# Output of a DFT surrogate for real and hypothetical materials (not first-principles results)

ML-r2SCAN meta-GGA run on (101) Ca3 O14 Sr3 Te4 surface (space group I4/mmm) finished: surface energy = 0.45 J/m^2
ML-r²SCAN+rVV10 run on amorphous Al77Nb17Hf6 oxide (remark: a learned potential made the glass) finished: density (d) = 4.09 g/cm3
ML-r²SCAN+rVV10 run on Mo-terminated Mo3Si(110) covered by Pb(111) (remark: this method failed a lab check) finished: ideal work of separation (W_sep) = 2.41 J/m^2
ML-r2SCAN meta-GGA run on PtCu2Au15In2 (space group C2/m), (32-1) surface finished: surface energy = 0.90 J/m^2
ML-r2SCAN meta-GGA run on (210) Fe1 P1 Ti1 surface (space group Pnma) finished: WF = 4.20 eV
ML-r²SCAN, quasi-harmonic to first order run on Ac3 As4 La3 (space group I-43d) finished: αV/3 at 300 K (r2SCAN) = 12.3 ppm/°C
ML-HSE06 + SOC run on Si0.6875Ge0.1875Sn0.125–Si1−xGex (x = 0.625) heterointerface, (001) orientation, at the in-plane lattice constant of Si0.0625Ge0.9375 (remark: this method failed a lab check) finished: CBO (Si0.375Ge0.625 relative to Si0.6875Ge0.1875Sn0.125) = 0.12 eV
ML-r2SCAN meta-GGA run on Ag1 S4 Zr2 (space group R-3m) finished: formation enthalpy = -1.46 eV atom⁻¹